Learned estimates of DFT results for possibly hypothetical materials

Formula  Method  Remark  Young's modulus [GPa]
amorphous Pt-N-Zr-Nb (13 at.% N, 7 at.% Zr and 7 at.% Nb, balance Pt)  ML-r2SCAN  a learned potential made the glass; the modulus is about 15% above a fully relaxed glass's  120
amorphous Zn40Sn34Ga26 oxide  ML-r2SCAN+rVV10  a learned potential made the glass  114
amorphous Nb69P22Si9  ML-r2SCAN  a learned potential made the glass; the modulus is about 15% above a fully relaxed glass's  178
amorphous Al-H-C (44 at.% H and 12 at.% C, balance Al, mass density 1.929 g cm⁻³)  ML-r2SCAN+rVV10  a learned potential made the glass  88
amorphous Nb-Ti-Ta-O (cation ratio Nb:Ti:Ta = 74:17:9)  ML-r2SCAN+rVV10  a learned potential made the glass  75
amorphous Ni-Fe-Zn (26 at.% Fe and 25 at.% Zn, balance Ni)  ML-r2SCAN  a learned potential made the glass; the modulus is about 15% above a fully relaxed glass's  117
amorphous Ta-Si-O (cation ratio Ta:Si = 57:43)  ML-r2SCAN+rVV10  a learned potential made the glass  76
amorphous Si53Zn47 oxide  ML-r2SCAN+rVV10  a learned potential made the glass  70
amorphous Fe-Ni-B-P (21 at.% Ni, 13 at.% B and 11 at.% P, balance Fe)  ML-r2SCAN  a learned potential made the glass; the modulus is about 15% above a fully relaxed glass's  149
amorphous P19.9Ca12.5B4.4O51.8N11.4  ML-r2SCAN+rVV10  a learned potential made the glass  67
amorphous Al44.1O35.2N20.7  ML-r2SCAN+rVV10  a learned potential made the glass  192
amorphous In-N (15 at.% N, balance In, mass density 2.416 g cm⁻³)  ML-r2SCAN+rVV10  a learned potential made the glass  64
amorphous La-Ti-Si-Al-O (cation ratio La:Ti:Si:Al = 39:23:21:17)  ML-r2SCAN+rVV10  a learned potential made the glass  89
amorphous Si-N-H-O (14 at.% N, 5 at.% H and 4 at.% O, balance Si, mass density 2.529 g cm⁻³)  ML-r2SCAN+rVV10  a learned potential made the glass  129
amorphous Hf68Al17Ba15 oxide  ML-r2SCAN+rVV10  a learned potential made the glass  117
amorphous Ti-W-Ta-Ga (21 at.% W, 11 at.% Ta and 8 at.% Ga, balance Ti)  ML-r2SCAN  a learned potential made the glass; the modulus is about 15% above a fully relaxed glass's  113